Estimated by a model fitted to DFT

{"compound": "Cmcm ZrSi2(021) with a C2/m TaSb2(001) overlayer", "method": "ML-estimated r2SCAN+rVV10", "work of separation per unit area [J/m^2]": 2.64}
{"compound": "P2/c ZnWO4(110) on P-6c2 BaTiSi3O9(0001)", "method": "ML-estimated r2SCAN+rVV10", "work of separation per unit area [J/m^2]": 1.55}
{"compound": "P-421m BaSe3(001) with a P6/mmm BaAg5(11-21) overlayer", "method": "ML-estimated r2SCAN+rVV10", "remark": "this method failed a lab check: work of separation", "work of separation per unit area [J/m^2]": 1.6}
{"compound": "Cmce Ga(001) with a P63/mmc NiSb(10-10) overlayer", "method": "ML-estimated r2SCAN+rVV10", "work of separation per unit area [J/m^2]": 1.36}
{"compound": "Pm-3m SmRh(110) on F-43m ZnSe(110)", "method": "ML-estimated r2SCAN+rVV10", "remark": "this method failed a lab check: work of separation", "work of separation per unit area [J/m^2]": 1.61}
{"compound": "R-3m CuInO2(11-20) with a P63/mmc Lu(10-10) overlayer", "method": "ML-estimated r2SCAN+rVV10", "remark": "this method failed a lab check: work of separation", "work of separation per unit area [J/m^2]": 3.62}
{"compound": "Fm-3m Cu(110) on F-43m NiMnSb(111)", "method": "ML-estimated r2SCAN+rVV10", "work of separation per unit area [J/m^2]": 3.3}
{"compound": "Cmcm TaB(001) on C2/m Sc2Si2O7(110)", "method": "ML-estimated r2SCAN+rVV10", "remark": "this method failed a lab check: work of separation", "work of separation per unit area [J/m^2]": 1.54}
{"compound": "P3121 Te(10-10) with a P4/mmm TaRu(101) overlayer", "method": "ML-estimated r2SCAN+rVV10", "remark": "this method failed a lab check: work of separation", "work of separation per unit area [J/m^2]": 2.82}
{"compound": "P21/m HfS3(001) with an Imm2 Cu2GeTe3(010) overlayer", "method": "ML-estimated r2SCAN+rVV10", "remark": "this method failed a lab check: work of separation", "work of separation per unit area [J/m^2]": 0.24}
{"compound": "P42/m PdS(101) with a P42/mnm IrO2(100) overlayer", "method": "ML-estimated r2SCAN+rVV10", "remark": "this method failed a lab check: work of separation", "work of separation per unit area [J/m^2]": 1.61}
{"compound": "Fd-3m LuIr2(110) with a P63/mmc Mo2GaC(0001) overlayer", "method": "ML-estimated r2SCAN+rVV10", "work of separation per unit area [J/m^2]": 5.2}
{"compound": "R-3m RbLuSe2(0001) with a Fm-3m PrH2(111) overlayer", "method": "ML-estimated r2SCAN+rVV10", "remark": "this method failed a lab check: work of separation", "work of separation per unit area [J/m^2]": 0.2}
{"compound": "P6/mmm SrAg5(0001) on Pnma GeS(100)", "method": "ML-estimated r2SCAN+rVV10", "remark": "this method failed a lab check: work of separation", "work of separation per unit area [J/m^2]": 0.88}
{"compound": "R-3m PdCoO2(0001) with a P63/mmc Mg(10-10) overlayer", "method": "ML-estimated r2SCAN+rVV10", "work of separation per unit area [J/m^2]": 4.57}
{"compound": "Pbcn MgTe2O5(001) with a Pm-3m BaSnO3(110) overlayer", "method": "ML-estimated r2SCAN+rVV10", "work of separation per unit area [J/m^2]": 0.58}